Machine-learning estimates for known or invented materials.

Compound	Symmetry	Theory	Spin splitting ΔCB [meV]
MgH17C11ClO9	P21/c	ML-r²SCAN + spin-orbit coupling	0
B2WO6	P42/mnm	ML-r²SCAN + spin-orbit coupling	0
Ba2LaPaO6	P21/c	ML-r²SCAN + spin-orbit coupling	0
Bi7Ti4TaO21	C2	ML-r²SCAN + spin-orbit coupling	31
Na3Ra2B6O12F	P63/m	ML-r²SCAN + spin-orbit coupling	0
C11H16N2O5S	P-1	ML-r²SCAN + spin-orbit coupling	0
ordered Ba0.5Sr0.5BiO3	P21	ML-r²SCAN + spin-orbit coupling	12
Ba2CdTeO6	C2/m	ML-r²SCAN + spin-orbit coupling	0
Rb3Ca2Y3CdCl18	P31m	ML-r²SCAN + spin-orbit coupling	0
LaScGe2O7	Imm2	ML-r²SCAN + spin-orbit coupling	0
NaSnO(PO4)	Pna21	ML-r²SCAN + spin-orbit coupling	0
FrAs4P2ClO11	C2/m	ML-r²SCAN + spin-orbit coupling	0
Ce(CO3)2	I-42d	ML-r²SCAN + spin-orbit coupling	10
BaGe2As2	P42mc	ML-r²SCAN + spin-orbit coupling	1
La2HfSn3B2O11	P-1	ML-r²SCAN + spin-orbit coupling	0
C24H20N6O2	P-1	ML-r²SCAN + spin-orbit coupling	0
LaPb2Cl2F5	I-4	ML-r²SCAN + spin-orbit coupling	43
SrSb2SO3F10	P-421m	ML-r²SCAN + spin-orbit coupling	0
Cs4Ga2S5	P-1	ML-r²SCAN + spin-orbit coupling	0
MgAsSe3	R-3	ML-r²SCAN + spin-orbit coupling	0
ordered Sc0.75Al0.25N	I-43m	ML-r²SCAN + spin-orbit coupling	0
Mg2SiS2O6F8	C2/m	ML-r²SCAN + spin-orbit coupling	0
Ca2BeTi2O7	P-421m	ML-r²SCAN + spin-orbit coupling	0
Rb3SrCaReH2O9	Imm2	ML-r²SCAN + spin-orbit coupling	1
SrLaAl3O7	Cmm2	ML-r²SCAN + spin-orbit coupling	0
Ba4Pa2Ga2SiO14	Fm-3m	ML-r²SCAN + spin-orbit coupling	0
silver diphosphide	Pna21	ML-r²SCAN + spin-orbit coupling	0
C10H10N4O2S2	P-1	ML-r²SCAN + spin-orbit coupling	0
Rb2KLaF6	P21/c	ML-r²SCAN + spin-orbit coupling	0
calcium titanium sulfide	P1	ML-r²SCAN + spin-orbit coupling	0
C12H24N3O12Tb	R3	ML-r²SCAN + spin-orbit coupling	0
Mg3SrO4	Pm-3m	ML-r²SCAN + spin-orbit coupling	0